According to ML-HSE06, the (100) surface of O3S2SeSr6 (No. 12) (from the bulk band edges) has an ionization potential of 4.70 eV.
At the ML-HSE06 level, the (110) surface of FGaMnO4Sr2 (No. 140) (from the bulk band edges) shows an ionization potential of 4.32 eV.
According to ML-r²SCAN+rVV10, the (010) surface of MgZnSe2 (Pmc21) (from the bulk band edges) has an ionization potential of 6.43 eV.
At the ML-r²SCAN level, the (100) surface of As3OSr3Ta (No. 62) (from the bulk band edges) shows an ionization potential of 3.80 eV.